Calculated results with some random noise added

| Crystal | Space group | System | Functional | Remark | Result |
|---|---|---|---|---|---|
| 2H-MoS₂ | P6₃/mmc | nitrogen substituting for sulfur complexed with tantalum substituting for molybdenum | approximate HSE | - | binding energy (positive if they attract) (Fermi level at the conduction band's bottom) -0.65 eV |
| bixbyite In₂O₃ | - | molybdenum substituting for indium complexed with a hydrogen interstitial defect | approximate HSE | - | binding energy (positive if they attract) (between neutral defects) -0.45 eV |
| cubic Y₂O₃ | - | hafnium substituting for yttrium complexed with hafnium substituting for yttrium | approximate HSE | - | binding energy (positive if they attract) (Hf_Y(0) + Hf_Y(+1) → Hf_Y–Hf_Y(+1)) -0.32 eV |
| monoclinic HfO2 | P21/c | Ti on Hf's site next to interstitial F | approximate HSE | Ti_Hf–F_i can rearrange into a lower defect; F_i can rearrange into a lower defect | binding energy (positive if they attract) (Fermi level at the conduction band's bottom) -0.02 eV |
| wurtzite AlN | P63mc | Ga on Al's site next to Si on Al's site | approximate HSE | - | binding energy (positive if they attract) (Ga_Al(0) + Si_Al(+1) → Ga_Al–Si_Al(+1)) 0.05 eV |
| rock-salt MgO | - | aluminum substituting for magnesium complexed with gallium substituting for magnesium | approximate HSE | - | binding energy (positive if they attract) (Al_Mg(+1) + Ga_Mg(-1) → Al_Mg–Ga_Mg(0)) 0.23 eV |
| 4H-SiC | - | phosphorus substituting for silicon complexed with vanadium substituting for silicon | approximate HSE | - | binding energy (positive if they attract) (P_Si(+1) + vanadium_Si(+1) → P_Si–vanadium_Si(+2)) -0.44 eV |
| diamond cubic Si | Fd-3m | Sb on Si's site next to Se on Si's site | approximate HSE | - | binding energy (positive if they attract) (between neutral defects) 0.34 eV |
| wurtzite ZnO | P63mc | Al on Zn's site next to F on O's site | approximate HSE | - | binding energy (positive if they attract) (Fermi level at the valence band's top) -0.59 eV |
| ordered Hf₀.₅Zr₀.₅O₂ | Pc | gallium substituting for hafnium complexed with tantalum substituting for hafnium, ordered alloy phase | approximate HSE | - | binding energy (positive if they attract) (Ga_Hf(-1) + Ta_Hf(0) → Ga_Hf–Ta_Hf(-1)) 0.3 eV |
| hafnon (HfSiO₄) | - | nitrogen substituting for oxygen complexed with yttrium substituting for hafnium | approximate HSE | - | binding energy (positive if they attract) (N_O(-1) + Y_Hf(-1) → N_O–Y_Hf(-2)) -0.43 eV |
| h-BN | - | boron–nitrogen divacancy | approximate HSE | v_B can rearrange into a lower defect | binding energy (positive if they attract) (v_B(-1) + v_N(+1) → v_B–v_N(0)) 4.49 eV |
| alpha-Al₂O₃ | - | nitrogen substituting for oxygen complexed with silicon substituting for aluminum | approximate HSE | N_O–Si_Al(+4) may not be converged | binding energy (positive if they attract) (N_O(+3) + Si_Al(+1) → N_O–Si_Al(+4)) -1.21 eV |
| tetragonal SrTiO3 | I4/mcm | Na on Sr's site next to a vacancy of O | approximate HSE | sensitive to the host's soft mode; the perfect host can distort, which the reference lacks | binding energy (positive if they attract) (between neutral defects) 3.17 eV |
| alpha-quartz SiO2 | P3221 | Ga on Si's site next to Zr on Si's site | approximate HSE | - | binding energy (positive if they attract) (Fermi level at mid-gap) 0.13 eV |
| wurtzite GaN | - | beryllium substituting for gallium complexed with a fluorine interstitial defect | approximate HSE | Be_Ga–F_i can rearrange into a lower defect; F_i can rearrange into a lower defect | binding energy (positive if they attract) (Fermi level at mid-gap) 0.12 eV |